We used a machine-learned model to estimate what the named method would give for every value below; these are not calculations or measurements. Some random noise has been added.

Estimated neutral-pair binding energy (positive when the pair is more stable than its separate neutral parts) for the nearest-neighbour pair of a single Mn interstitial and interstitial H in ZrO2 (surrogate HSE06): about 1.5 eV.
Based on surrogate HSE06, the neutral-state binding energy for the first-neighbour pair formed by the Au_Si substitutional defect and Zn on the Ge sublattice in SiGe (F-43m) is estimated at 1.1 eV.
System: the Sb(0001)/Zr-ended ZrB2(0001) (aluminium diboride structure) junction incorporating C at a dose of 8.7e14 cm^-2 (remark: this method has passed no lab check, and failed one on pairs that react); functional: surrogate r2SCAN+rVV10; relaxed film-substrate work of separation: 0.73 J/m².
For V3Ge (relaxed from COD 1538974) on Si(111) with the Be_Si substitutional defect at the interface (remark: an idealized interface), we find the surrogate r2SCAN best-site segregation energy to be -2.39 eV.
This section concerns the Y-on-Ge substitution adjacent to a single Ru interstitial in SiGe, ordered as zinc blende (the real alloy is random), whose binding energy (cost of moving the two defects far apart, all species neutral) in surrogate HSE06 is 2.6 eV.
When a film of Sc(0001) on W2C(111) (ζ-Fe2N structure) with 8.8e14 atoms/cm² of Al at the interface (remark: not checked against measurements) is treated with surrogate r2SCAN, the separation energy per unit area (after relaxation, impurity kept on the side that minimizes the energy) is about 3.29 J/m².
For the segregation energy (dopant energy at the best interface site minus that inside the semiconductor) of the Sb_Si substitutional defect where Y meets Si(111) (remark: an idealized interface), surrogate r2SCAN yields about -2.00 eV.
In this work, the pair binding strength (energy by which the neutral pair lies below its separate neutral constituents) for a complex of one H atom in place of a host As atom and B at an interstitial site at nearest-neighbour separation in zinc-blende GaAs at the surrogate HSE06 level is about 4.0 eV.
Checked the surrogate HSE06 pair binding energy (neutral charge states, negative if unbound) for the first-neighbour pair formed by Ru at an interstitial site and Sc substituting for Si in Si (Fd-3m) and got 2.4 eV.
For a single Ag interstitial and Sc at a site normally held by Si side by side in silicon, the defect-pair binding energy (all species neutral, positive for attraction) expected from surrogate HSE06 is 3.0 eV.
Within the surrogate HSE06 approximation, the defect-defect binding energy for substitutional Sb on the Ti site adjacent to the Al_i defect in rutile TiO2 (remark: all defects neutral) takes the value -0.47 eV.
In the surrogate r2SCAN+rVV10 description of Rh(001) on bixbyite-type Sc2O3(110) with S impurities at 7.3e14 cm⁻² trapped beneath the film (remark: this method failed a lab check: a work of adhesion's change between two substrates), the work of separation is 0.7 J/m2.
When a single Se atom replacing Ge in the first coordination shell of the Fe_Si substitutional defect in SiGe (F-43m) is treated with surrogate HSE06, the pairing energy (isolated neutral defects minus neutral pair, positive if bound) is 2.5 eV.
Here the relaxed adhesion energy (work per area to split the interface, minimized over which surface keeps the impurity) for RuAl(110) on aluminium diboride-type YB2(10-11) with Cl impurities at 1.2e15 cm⁻² trapped beneath the film (remark: not checked against measurements) is given by surrogate r2SCAN as 0.3 J/m2.
System: Se occupying one Si site sitting between the TiIr film and the Si(001) surface (remark: an idealized interface); functional: surrogate r2SCAN; best-site segregation energy: -2.4 eV.
If surrogate HSE06 is used for the nearest-neighbour configuration of an interstitial Cr atom and a vacancy left by a missing O atom in HfO2 (Pca21), the resulting pair binding energy (energy of the isolated neutral defects minus that of the neutral pair) is 1.5 eV.
Note that the surrogate r2SCAN segregation energy per dopant atom for Pd at an interstitial site sitting between the RhBi (relaxed from COD 9008914) film and the Si(001) surface (remark: an idealized interface) is -1.8 eV.
System: a vacancy with two Te on neighbouring lattice sites in germanium after capturing an interstitial S atom; functional: surrogate HSE06; interstitial binding energy (relative to the existing neutral cluster and a distant neutral interstitial, positive if bound): 2.7 eV.
